Learned estimates of DFT results for real and hypothetical materials:

When the (041) surface of Y5Pt2In4 (space group Pbam) is calculated with ML-RPBE, the RPBE-calculated hydrogen adsorption energy ΔE_H* is -0.7 eV. We ran ML-DFT-HSE06 on rhombohedral Lu3Ta2NbO12 (space group R-3m) and found that its estimated bandgap is 4.4 eV. When tetragonal Ru3Si (space group P4/mmm) is calculated with ML-DFT-PBEsol, the bulk modulus B0 is 314 GPa. We ran ML-DFT-r2SCAN on tetragonal LuRu2Mg10 (space group I-42d) and found that its estimated bandgap is 0.0 eV. We ran ML-DFT-HSE06 on monoclinic C8H10FNO4 (space group C2) and found that its electronic part of the relative permittivity (εel) is 2.5. When Pmc21 AlGaN2(100) [wurtzite (11-20)] on Fm-3m HfO2(111) is calculated with ML-r2SCAN+rVV10 with HSE06 band edges, the VBO (AlGaN2 − HfO2) is 1.1 eV. When orthorhombic YZr3AsSeS4 (space group C222) is calculated with ML-DFT-r2SCAN (remark: without LO-TO splitting), the highest phonon wavenumber at q = 0 (without LO–TO splitting) is 333 cm⁻¹. We ran ML-r2SCAN with HSE06 band edges on F-terminated diamond (100) covered by Zr (remark: this method failed a lab check) and found that its Schottky barrier height for electrons is 0.6 eV. We ran an ML model of a dielectric-dependent hybrid + spin-orbit coupling on the SrZrO3–PbSnO3 heterointerface on NaTaO3(001) (remark: this method failed a lab check) and found that its VBO (SrZrO3 − PbSnO3) is -0.9 eV. When MgAg2Br8 (space group C2/m) is calculated with ML-r2SCAN+rVV10, the formation enthalpy is -0.6 eV atom⁻¹. We ran ML-r2SCAN with HSE06 band edges on 6H-SiC (0001) covered by Zr3Au (remark: this method failed a lab check) and found that its Schottky barrier height for electrons is 0.8 eV. We ran ML-DFT-HSE06 on orthorhombic Na2UPuTe4 (space group Cmcm) and found that its estimated bandgap is 0.5 eV.